Compound, Symmetry, System, Functional, Remark, Result
orthorhombic Pt₃Fe, "Pnma, orthorhombic", "interchange of one Pt atom and one Fe atom, charge: 0", ML-DFT-r2SCAN, -, formation energy of a close antisite pair 0.44 eV
hexagonal LiInS₂, "P6₃/mmc, hexagonal", -, ML-DFT-r2SCAN, -, bulk modulus B_0 56 GPa
orthorhombic SiAg₆Sn₂Se₉, "Cmc2₁, orthorhombic", "(010) surface, from the bulk band edges", ML-DFT-HSE06, -, E_vac − E_VBM 5.90 eV
orthorhombic Ca₂YZn₂, "Ibam, orthorhombic", -, ML-DFT-r2SCAN, -, ω_p 2.60 eV
Mo on a diamond(111) substrate, -, -, ML-DFT-r2SCAN, -, interfacial energy 3.51 J/m²
monoclinic CaAl₂O₄, "P2₁, monoclinic", "(100) surface, from the bulk band edges", ML-DFT-HSE06, -, E_vac − E_VBM 7.40 eV
V₈N(100) [P4₂/mnm] contact on PbSe(100) [Fm3̄m], -, -, ML-r2SCAN+rVV10 with HSE06 band edges, this method failed a lab check, n-SBH -0.04 eV
cubic Sr₃BiN, "Pm3̄m, cubic", P dopant on a N site, ML-DFT-HSE06, further charges may be stable, charge-state transition level (+/0) referenced to the VBM 0.01 eV